Predictions of a model fitted to DFT for real and hypothetical materials.

Within ML-r²SCAN, of the electrons alone, at long wavelengths, RbPTeO5 (space group C2) is found to have a refractive index of 1.73.
BaLaAgTeSe2 (space group Cmcm) was studied in ML-hybrid DFT (HSE06), where its refractive index equals 2.50.